Predictions of a model fitted to DFT for materials that may not exist.

formula, space group, case, functional, remark, result
Ba2BiNbO6, "C2/m, #12", "(001) surface, from the bulk band edges", ML-DFT (r2SCAN), -, IP 3.13 eV
Y3MgIn2, "Cmmm, #65", -, ML-DFT (r2SCAN), -, resistivity ρ at 300 K 45.9 μΩ cm
amorphous In75Si19Sn6 oxide, -, -, ML-DFT (r2SCAN), a learned potential made the glass, static dielectric constant ε_0 13.7
SiO2 (001) (P41212) on top of tetragonal SmSF (001), -, -, ML-r²SCAN+rVV10, this method failed a lab check, work of separation 1.63 J m⁻²
LaAl(BO3)2, "R-3, #148", -, ML-DFT (r2SCAN), -, predicted band gap 5.47 eV
SnO2, "P42/mnm, #136", nitrogen substitutional on oxygen (NO), ML-hybrid DFT (HSE06), further charges may be stable, (1-/0) CTL above the VBM 2.52 eV
"amorphous Cr40Si53O7 (at.%, 2.615 g/cc)", -, -, ML-r²SCAN+rVV10, a learned potential made the glass, Young's modulus (Y) 173 GPa
Sc2HfNbN4, P2/m, -, ML-DFT (r2SCAN), -, E_f -1.92 eV/atom